Machine-learning estimates for materials that may not exist (not simulated directly):

1. AgAu2In2 (Pmmn, orthorhombic): ML-r²SCAN optical absorption per unit volume of a small spherical particle in water between 400 and 700 nm 17.1 μm²/μm³